Estimated by a model fitted to DFT

Task: estimate the estimated HSE06 result for Ca on Zr's site next to Ta on Hf's site in HfZrO4 (Pc) (an ordered alloy) (remark: shallow levels aren't counted).
Answer: -2/-3 thermodynamic level (from VBM) 5.35 eV

Task: estimate the surrogate HSE06 result for I on O's site next to Ta on Hf's site in monoclinic HfO2 (remark: shallow levels aren't counted).
Answer: -1/-2 ionization level above the VBM 5.29 eV

Q: What does surrogate HSE06 give for La on In's site next to interstitial Cu in bixbyite In2O3 (remark: shallow levels aren't counted)?
A: The transition level above valence band (+2/+1) is 1.44 eV.

Q: What does ML-predicted HSE06 give for a single S atom replacing C adjacent to Co at an interstitial site in diamond (remark: shallow levels aren't counted)?
A: The location of ε(+1/0) above the valence band edge is 3.29 eV.